All values below are estimates from a machine-learned model of what the named method would give, not calculations or measurements. Some random noise has been added.

The ML-estimated hybrid DFT (HSE06) data give the E_b (neutral pair from neutral constituents, energy cost of separating the pair) for Ni on Ge's site next to interstitial Pd in diamond-cubic Ge (Fd-3m) as about 1.4 eV.
The ML-estimated DFT (r2SCAN) number for the dopant segregation energy of a single magnesium atom replacing Si at the boundary between SiGe3(001) and a film of Hf0.7Ga0.3O1.85 (remark: an idealized interface; a learned potential made the glass) is -0.6 eV.
ML-estimated hybrid DFT (HSE06) puts the binding energy (positive = bound) for neutral defects for the Ge(Sn)-Au(i) associate in α-SnO at -0.3 eV.
Property: binding energy E_b (positive if bound) for neutral defects; system: the complex formed by P on a lattice site and a Pt interstitial (P_Ge–Pt_i) in germanium; ML-estimated hybrid DFT (HSE06) value: 0.9 eV.
The ML-estimated r2SCAN+rVV10 prediction for the interfacial work of separation of Fe(110)/BaO-terminated BaTiO3(001) (cubic perovskite type) with fluorine at a coverage of 0.13 ML between film and substrate (remark: this method failed a lab check: a work of adhesion's change between two substrates) is 0.5 J/m2.
For the indium-on-Ge substitution at the interface between FeGe and Ge(110) (remark: an idealized interface), the dopant segregation energy expected from ML-estimated DFT (r2SCAN) is -0.6 eV.
The table lists the ML-estimated hybrid DFT (HSE06) binding energy (positive if they attract) (between neutral defects) for Na on In's site next to Zr on In's site in zinc-blende InP (F-43m) as 1.8 eV.
The association energy (positive = bound) for neutral pair from neutral constituents for Si substituting for W complexed with Ca substituting for W in tungstenite (WS₂) (P6₃/mmc, No. 194), according to ML-estimated hybrid DFT (HSE06), is 0.6 eV.
For Cl on Ge's site next to interstitial Hf in diamond-cubic Ge (Fd-3m), ML-estimated hybrid DFT (HSE06) gives the binding energy (positive if they attract) (between neutral defects) as 2.4 eV.
The entry for the Re–Li complex (Re_{Ge}–Li_{i}) in α-Ge records the ML-estimated hybrid DFT (HSE06) binding energy (positive if they attract) (between neutral defects) as 1.19 eV.
The segregation energy (final minus initial energy as the dopant leaves the semiconductor interior for the best interface site) for the platinum interstitial at the interface of Si(111) with an overlayer of Nb3Ga (remark: an idealized interface), according to ML-estimated DFT (r2SCAN), is about -2.4 eV.
As for a C–Co defect pair (C_O–Co_Si) in zircon (ZrSiO4), the Eb for neutral defects (positive means attraction) with ML-estimated hybrid DFT (HSE06) comes out at about 3.3 eV.
The ML-estimated hybrid DFT (HSE06) value of the incremental binding energy (separate cluster and interstitial minus the combined complex, all neutral) for diamond-cubic Ge containing a single gold interstitial attached to the vacancy-dopant cluster Bi3V is 1.91 eV.
